Crystal  Symmetry  Case  Theory  ESS − EV (filled surface states) [eV]
(13-1)-oriented BaGe2O5 surface  C2/c, no. 15  -  ML-r²SCAN  0.438
(001)-oriented Sr2TeF2 surface  I4/mmm, no. 139  -  ML-r2SCAN+rVV10  0.488
PbY2O4  Pnma  (011) surface  ML-r²SCAN  0.224
CaPbMgTeO6  P21  (10-2) surface  ML-r²SCAN  0.268
(010)-oriented Ba2CoMoO6 surface  P21/c, no. 14  -  ML-r2SCAN+U  0.199
(01-12)-oriented Ba2La2CoS2O12 surface  R-3, no. 148  -  ML-r2SCAN+U  0.270
(100)-oriented CaGa2O4 surface  Pnma, no. 62  -  ML-r2SCAN+U  0.369
Ti2Fe2GaSb  I-42d  (101) surface  ML-r²SCAN  0.282
(211)-oriented GdCuCr4S8 surface  F-43m, no. 216  -  ML-r²SCAN  0.366
InTaS4  Cmcm  (111) surface  ML-r²SCAN  0.187
(010)-oriented MgGa2F6 surface  C2/c, no. 15  -  ML-r2SCAN+U  0.278
CuNi4O5  Immm  (011) surface  ML-r2SCAN+U  0.161
(10-10)-oriented Ga5C3N surface  P63mc, no. 186  -  ML-r²SCAN  0.181
NaZnPO4  P21/c  (010) surface  ML-r²SCAN  0.417
(011)-oriented Ga2GeO5 surface  Cmcm, no. 63  -  ML-r²SCAN  0.281
(10-110)-oriented CrAlO3 surface  R-3c, no. 167  -  ML-r2SCAN+U  0.69